These calculated values have been blurred a little, so none is exact

- 4H-SiC, Mg on Si's site next to O on C's site: approximate HSE06 (remark: at or just beyond a band edge in HSE06) ε(+2/+1) referenced to the valence band edge -0.33 eV
- α-Al2O3, Cl_O-Zr_Al pair: approximate HSE06 energy gain upon Cl_O(+1) + Zr_Al(+1) → Cl_O–Zr_Al(+2) 0.04 eV
- Hf0.5Zr0.5O2 in hafnia's polar orthorhombic form, with Hf and Zr in alternate (001) planes, substitutional Mg on the Hf sublattice: approximate HSE06 (remark: the host may rearrange around Mg_Hf(+1); a lower state of Mg_Hf(+1) may be missing; the host may rearrange around Mg_Hf(0)) ε(+1/0) − E_V 0.68 eV
- monoclinic HfO2, Ti on Hf's site next to interstitial H: approximate HSE06 binding energy of the -2 complex -0.27 eV